# Predictions of a model fitted to DFT for materials that may not exist (not first-principles results)

We ran an ML model of the study of a defect (r2SCAN+rVV10, against HSE06's band edges) on interstitial H in Cu2Mn3Te4 in Pna21 (remark: further charges may be stable) and found that its defect formation energy for a midgap Fermi level, minimized over the allowed atomic chemical potentials is 1.2 eV. When (NH4)2K10NaZn6RhF28 in P1 is calculated with ML-r2SCAN+rVV10, the estimated Eg is 2.7 eV. We ran ML-r2SCAN with hybrid band edges on an a-Y₀.₈Ta₀.₂O₁.₇ gate dielectric on Ge (remark: a learned potential made the glass; this method failed a lab check) and found that its conduction band offset (Y₀.₈Ta₀.₂O₁.₇ minus Ge) is 2.5 eV. We ran ML-r2SCAN+rVV10 on K₂GeTeS₂ in Imm2 and found that its electron effective mass m* is 0.6 mₑ. When the interface of Ga₀.₃₇₅In₀.₆₂₅As with Al₀.₃₁₂₅In₀.₆₈₇₅As, strained to InP (001) is calculated with ML-HSE06+SOC (remark: this method failed a lab check), the valence-band offset (In₀.₆₂₅Ga₀.₃₇₅As minus In₀.₆₈₇₅Al₀.₃₁₂₅As) is 0.1 eV. We ran ML-r2SCAN+U on CoGaCrO₄ in P4₁22 and found that its K0 is 201 GPa. We ran ML-r2SCAN+rVV10 on the (201) face of K₈Pb₃HgCl₁₆ in C2/m and found that its valence band maximum below the vacuum level is 6.2 eV. When an a-Ti₀.₅Y₀.₅O₁.₂₇N₀.₃₂ gate dielectric on 3C-SiC is calculated with ML-r2SCAN with hybrid band edges (remark: a learned potential made the glass; this method failed a lab check), the conduction band offset (Ti₀.₅Y₀.₅O₁.₂₇N₀.₃₂ minus 3C-SiC) is 1.4 eV. When amorphous silicon aluminum oxynitride (Si₀.₇₂Al₀.₂₈O₁.₀₂₉N₀.₅₅₄) is calculated with ML-r2SCAN+rVV10 (remark: a learned potential made the glass), the modulus of elasticity in tension is 145 GPa. When Ge₆Se₂S₂O₃ in P1̄ is calculated with ML-r2SCAN+rVV10, the Tr(κL)/3 of the isotopically pure material at 300 K (BTE, r2SCAN functional) is 2.9 W/mK. When silver vacancy hopping in Ta₂Nb₂Ag₂O₁₁ in P1̄ (ion charge: 3, path: the easiest) is calculated with ML-r2SCAN+rVV10 on a learned potential's paths, the migration energy barrier is 0.9 eV. When Rb₂ZnGeTe₄ in I4̄2m is calculated with ML-r2SCAN+rVV10, the K0 is 21 GPa. When SrMgPtO₄ in Pnma is calculated with ML-HSE06 hybrid DFT, the ε_inf is 4.5. We ran ML-r2SCAN meta-GGA on the (001) face of LiBaGe₂ in Pnma and found that its work function Φ is 2.8 eV. When In(101) on SrMoO4(001) (scheelite structure) is calculated with ML-r2SCAN+rVV10 with HSE06 band edges, the electron barrier height is 0.8 eV. We ran ML-HSE06 hybrid DFT on N on O's site in Sr3GeO5 in P4/ncc (remark: further charges may be stable) and found that its acceptor ionization energy (0/-) is 1.4 eV. We ran ML-r2SCAN meta-GGA on the (101̄1) face of HfSc₄Ti₁₂Al₄Re₂ in R3̄m and found that its work function Φ is 3.6 eV. We ran ML-r2SCAN meta-GGA on Li3Cu4CoO8 in C2/m and found that its E_form is -1.2 eV/atom. When substitutional fluorine on the sulfur site (F_S) in AgCrTiS₄ in P2/m (defect formation energy minimized over growth conditions) is calculated with ML-r2SCAN with HSE06 band edges (remark: further charges may be stable), the formation energy (EF = Eg/2) is 0.7 eV. We ran ML-r2SCAN meta-GGA on the (10-1) surface of FeNi3Bi in C2/m and found that its work function Φ is 4.2 eV. When Mo on V's site in CaV2O6 in C2/m is calculated with ML-r2SCAN with HSE06 band edges (remark: further charges may be stable), the donor level (+/0) above Ev is 3.4 eV. When the interface of PbGeO₃ with PbGe₀.₂₅Ti₀.₇₅O₃, strained to SrZr₀.₇₅Ti₀.₂₅O₃ (001) is calculated with an ML model of a dielectric-dependent hybrid+SOC (remark: this method failed a lab check), the conduction-band offset (PbTi₀.₇₅Ge₀.₂₅O₃ minus PbGeO₃) is 1.7 eV. When KNbO3/LaAl0.5Sc0.5O3 on LaGaO3(001) is calculated with an ML model of a dielectric-dependent hybrid+SOC (remark: this method failed a lab check), the valence-band offset (KNbO₃ minus LaAl₀.₅Sc₀.₅O₃) is 0.0 eV. When Sm₂GeO₅ in C2/c is calculated with ML-r2SCAN meta-GGA, the rigidity modulus is 46 GPa.